Machine-learning estimates, not calculations

formula & space group & system & method & remark & result \\
\hline
anatase (TiO2) & - & Na substituting for Ti beside an In_Ti substitution & ML-predicted HSE06 & - & binding energy (positive if they attract) (In_Ti(-1) + Na_Ti(0) → In_Ti–Na_Ti(-1)) 0.24 eV \\
HfO2 & Pca21 & W on the Hf site next to W substituting for Hf & ML-predicted HSE06 & shallow levels aren't counted & ε(+4/+3) above the valence band maximum 2.66 eV \\
wurtzite GaN & P63mc & Sb on Ga's site next to interstitial C & surrogate HSE06 & shallow levels aren't counted & ε(+4/+3) above the valence band maximum 0.25 eV \\
3C-SiC & - & Li on the Si site paired with a Si vacancy with charge +1 & surrogate HSE06 & - & long-range migration barrier 5.19 eV \\
wurtzite AlN & - & interstitial N atom and one Be atom in place of a host Al atom on neighbouring sites & ML-HSE06 & - & energy lowering upon pairing, Be_Al(-1) + N_i(0) → Be_Al–N_i(-1) 0.94 eV \\
silicon & - & Sn on the Si sublattice paired with the Au_Si substitutional defect at nearest-neighbour distance & ML-predicted HSE06 & shallow levels aren't counted & location of ε(0/-1) above the valence band edge 0.67 eV \\
InGaZnO4 & P2/m & migration of interstitial platinum, ordered crystalline, charge 0 & ML-estimated HSE06 & - & kinetic barrier to long-range diffusion 1.3 eV \\
β-Si3N4 & P63/m & B_Si-Sn_Si pair & estimated HSE06 & - & binding energy (Fermi level at the valence band's top) 0.32 eV \\